crystal  space group  case  functional  remark  result
Sn₃Mg₄Ba  #123  -  ML-DFT-r2SCAN  -  Drude plasma frequency 1.3 eV
Cd₂Zn₅CaTe₄S₄  #160  -  ML-r2SCAN+rVV10  -  mean linear CTE at 300 K 6 ppm/K
Sn₄Pt  #152  neutral Pt-site vacancy, Pt-rich limit  ML-DFT-r2SCAN  -  E_f 2.5 eV
TeCl2O4F2  C2  -  ML-rev-vdW-DF2  -  ΔHf -0.9 eV atom⁻¹
Pd(111) coating on C49-structured ZrSi₂(111)  -  -  ML-r2SCAN+rVV10  this method failed a lab check  work of separation (WoS) 4.1 J/m^2
Pnma SrH2(011) on F-43m BN(100), fit 2  -  -  ML-r2SCAN+rVV10 with HSE06 band edges  -  VBO (film relative to the substrate) -0.6 eV
Nb in Pt at 900 K  -  -  ML-DFT-r2SCAN  -  intergranular segregation free energy 0.0 eV
NdDyZnCdB10O20  P21/c  -  ML-r2SCAN+U  4f levels left out  predicted electronic band gap 5.3 eV
WZnSrBaO₆  #216  300 K  ML-DFT-r2SCAN  -  phonon thermal conductivity of the isotopically pure crystal 2.3 W/(m K)
SnPbO₄  #13  neutral O-site vacancy, O-rich limit  ML-r2SCANh  -  E_f 2.1 eV
Y₅CuSe₄S₄  #111  -  ML-DFT-r2SCAN  -  directionally averaged lattice thermal conductivity κl at 300 K for a monoisotopic composition (Peierls–Boltzmann equation, r2SCAN) 2.4 W/(m K)
P6₃/mmc WS₂(0001) with a Fm3̄m MgO(100) overlayer  -  -  ML-r2SCAN+rVV10  this method failed a lab check  work of interfacial separation 0.4 J/m^2
TiSi₂  #191  (101̄1) face  ML-RPBE  -  E_ads of NH₂ (RPBE) -0.4 eV
C₂₈H₃₂ClAgN₈S₄  #82  -  ML-r2SCAN+rVV10  -  me* 7 m₀
Au₁₃BiTi₃Zr₉  #74  -  ML-DFT-r2SCAN  -  ΔHf -0.5 eV atom⁻¹
Ni₅₈Mo₄₂ glass (at.%)  -  -  ML-DFT-r2SCAN  a learned potential made the glass; the modulus is about 15% above a fully relaxed glass's  Young's modulus (Y) 160 GPa
Ac3InSe6  Cmc21  -  ML-r2SCAN+rVV10  -  rigidity modulus 19 GPa
RuP₂  #14  -  ML-DFT-r2SCAN  without LO-TO splitting  maximum zone-center phonon frequency (no LO-TO splitting) 509 cm-1
Fe₂CuNiBa₂F₁₄  #15  -  ML-r2SCAN+U and HSE06  -  static relative permittivity 9
SnCdO₃  #15  (010) face  ML-DFT-r2SCAN  -  surface energy 1.1 J/m^2
Mn₂HPO₃F₂  #145  -  ML-r2SCAN+U and HSE06  -  electronic contribution to the dielectric constant 2.6
Rh₄ZrLa₂As₃  #115  (001) face  an ML model of the study of adsorption in HSE06+D4 (starting from r2SCAN's structures)  -  adsorption energy E_ads of CH₃ calculated using HSE06 with the D4 dispersion correction 0.3 eV
amorphous Nb59Si36Zr5 oxide  -  -  ML-r2SCAN+rVV10  a learned potential made the glass  energy of formation ΔEf -2.9 eV atom⁻¹
Mo₂NbHf  #11  (111) face  ML-DFT-PBEsol  -  work function Φ 4.3 eV